A fitted model's guesses.

ML-r2SCAN predicts that Nd₆WO₁₂ (#148) has a total (electronic + ionic) dielectric constant of 23. ML-r²SCAN and r²SCAN+rVV10 predicts that Li₄PdP₂S₈ (#33) has a total (electronic + ionic) dielectric constant of 8. ML-r2SCAN predicts that BaLiGdNpS₅ (#63) has a total (electronic + ionic) dielectric constant of 16. ML-r2SCAN predicts that Na₂PdSeS (#36) has a total (electronic + ionic) dielectric constant of 11. ML-r²SCAN and HSE06 gives AgInF₅ (#71) a total (electronic + ionic) dielectric constant of 6.4. ML-r²SCAN and r²SCAN+rVV10 predicts that tristrontium diarsenide (#12) has a total (electronic + ionic) dielectric constant of 16. ML-r²SCAN0 predicts that La₃LuO₆ (#148) has a total (electronic + ionic) dielectric constant of 15. ML-r²SCAN and r²SCAN+rVV10 predicts that CsLaTe₃Mo₃Se₅ (#166) has a total (electronic + ionic) dielectric constant of 13.